Machine-learning estimates, not calculations

- alpha-quartz GeO2 (P3121), interstitial Cr next to interstitial H: surrogate HSE06 binding energy Eb for EF at midgap (energy released on pairing) -0.45 eV
- m-hafnia, tellurium–beryllium complex (Te_O–Beᵢ): estimated HSE06 binding energy Eb for Fermi level at the host's own trapped hole's level (energy released on pairing) -2.54 eV
- zinc-blende gallium(III) arsenide (No. 216), germanium–nitrogen complex (Ge_Ga–N_As): ML-predicted HSE06 binding energy Eb for neutral defects (energy released on pairing) 0.06 eV
- zinc-blende ZnSe (F-43m), Be on Zn's site next to Fe on Zn's site: surrogate HSE06 binding energy Eb for neutral defects (energy released on pairing) 0.1 eV
- 4H-silicon carbide, antimony–lithium complex (Sb_Si–Liᵢ): ML-HSE06 binding energy Eb for Sb_Si• + Liᵢ• ⇌ (Sb_Si-Liᵢ)•• (energy released on pairing) -0.34 eV
- zinc-blende SiGe, lithium–silicon complex (Liᵢ–Siᵢ), an ordered alloy: ML-HSE06 binding energy Eb for Liᵢ• + Siᵢ•• ⇌ (Liᵢ-Siᵢ)••• (energy released on pairing) -0.36 eV
- 2H-WSe2 (P63/mmc), O on Se's site next to Sc on W's site: ML-predicted HSE06 binding energy Eb for O_Se× + Sc_W× ⇌ (O_Se-Sc_W)× (energy released on pairing) 0.74 eV
- wurtzite zinc(II) oxide, nitrogen–phosphorus complex (N_O–P_O): ML-HSE06 binding energy Eb for N_O′ + P_O× ⇌ (N_O-P_O)′ (energy released on pairing) 0.39 eV